Learned estimates of DFT results for possibly hypothetical materials (not calculations)

crystal	theory	interface energy [J/m2]
CuAl2/GaN(000-1) interface	ML-r2SCAN	-0.6
TaRh3/AlAs(110) interface	ML-r2SCAN	0.7
Au3In/AlN(000-1) interface	ML-r2SCAN	1.5
ScRh3/InAlP2(110) interface	ML-r2SCAN	-0.6
InBi/CdSe(0001) interface	ML-r2SCAN	0.1
TiGa3/AlSb(110) interface	ML-r2SCAN	1.1
BaSi6/Si(111) interface	ML-r2SCAN	0.1
VN/4H-SiC(000-1) interface	ML-r2SCAN	0.5
TiGe2/c-BN(110) interface	ML-r2SCAN	3.0
TiB2/4H-SiC(000-1) interface	ML-r2SCAN	1.5
Ni5Ga3/Ga2AsSb(001) interface	ML-r2SCAN	0.9
TaMoN/BP(001) interface	ML-r2SCAN	0.4